Estimates, from a fitted model

# ML-estimated E_g [eV]; ML-estimated bulk modulus [GPa]
Ba2Yb3Sm4In9S26 1.5 67
B3O7RbSi 7.3 56
Ca1.7Ba0.3CuO2Cl2 2.1 61
Sn0.7Cd0.3S 1.4 39.8
CaTe2Zn2 (P-3m1) 1.5 42.5
TlBi0.95Sb0.05Te2 0.11 34.4
Ba0.04Sr0.96Tm2NiO5 2.6 145
EuH2C2I6 2.3 13.4
Cs4Si0.05HgHSe3.95O0.5 1.8 15.2
Ag2ZnSi0.5Ge0.5Te4 1.0 42.2
Ag7As2Ge3Na3Se14 1.7 35.5
DyIn3Se6 1.1 49.0
Cu1.2Cd0.8Ta4O11 2.3 191
B5FFe8O15 2.9 137
Ag2Cs2Se4Ti 2.0 22.2
O12Rh2Se3 2.2 59
Na2.8Ag0.2B6IO10 (Pnma) 4.7 55
As4SiSnZn2 1.3 71
GdRbS5Sc2 2.2 56
Li2MgGe (F-43m) 0.9 44.4
TlNdTe4 0.49 33.4
Co2Se0.08S2.92 0.44 105
Cl6Rb2S0.8Te0.2 2.5 14.5
Al0.5Sb1.5Se0.3 0.70 40.5
Ba3Cu2O5S2Sc2 3.0 91
Cs3Cr0.87Sb1.13Br9 1.9 14.2
N2OZr2 2.9 209
Cl12CuRb4Sb2 1.3 17.4
Bi14Ca5S26 1.0 42.8
Ag3SCl0.72I0.28 1.2 46.7
ILa2O9Ti2 3.6 113
BaNi0.99Cr0.01O3 1.4 91